Estimates, from a fitted model

For each compound: ML-estimated mean atomic volume [Å³]; ML-estimated enthalpy of formation [eV/atom]; ML-estimated Debye temperature [kelvins]; ML-estimated melting point [K]
Pt2MoPr4 is 25.8, -0.66, 164, 1300
SrVSi4H8O15 is 10.36, -2.22, 513, 950
As4HgO14V2 is 13.15, -1.62, 354, 1100
Sr2Sc2Rh3 (Cmcm) is 22.8, -0.57, 235, 1200
La2Cr3O12 is 14.89, -2.44, 319, 1200
NaPSe8W2 is 25.2, -0.44, 162, 980
La2MgAl6S13 is 21.3, -1.64, 340, 1400
SrCeSi2 is 25.7, -0.68, 291, 1700
Ba5Na2W3O15 (P63mc) is 14.53, -2.83, 334, 1900
KTm2Cu3S5 (Cmcm) is 19.83, -1.43, 284, 1400
Eu5Mg2Mo5O is 23.6, -0.34, 212, 1300
Ba0.2Ca0.8V3O7 is 13.06, -2.75, 418, 1600
Ag2NaO9Se2V is 13.76, -1.20, 290, 770
RbLi3PbO4 is 13.11, -1.71, 344, 1100
V3Ag2TeSe6 is 20.0, -0.60, 222, 1200
C6I2N2O5 is 16.90, -0.29, 185, 490
Sm3GaSb5 (P63/mcm) is 26.5, -0.95, 233, 1500
BaSr2As2 is 35.5, -1.28, 204, 1700
SbAsCl8O is 27.3, -0.81, 151, 310
Mn3As2H26Si6Se6N8 is 13.78, -0.37, 261, 630
PrH7C2SO8 is 10.21, -1.45, 323, 630
CoO4 is 13.66, -0.48, 283, 400
HgGe8H6N2Cl2 is 17.86, -0.20, 213, 610
Mn2PBrO4 is 14.43, -2.23, 377, 1400
Yb2Te3 is 31.7, -1.46, 167, 1600
CoTe2SbCl (C2/m) is 26.0, -0.37, 182, 840
Cd2Cu2SF6 is 13.64, -1.81, 266, 950
Sb2SO2 is 18.80, -1.07, 249, 880
KBiCl4 (I41/a) is 29.8, -1.45, 150, 670
Sc0.3Rh0.7P2H5O9 is 10.19, -1.78, 422, 800
CePb2AuSe2S3 (Pmmn) is 25.0, -0.89, 179, 1200
Pr3Ge2Cl3O7 (P21) is 16.59, -2.92, 346, 1600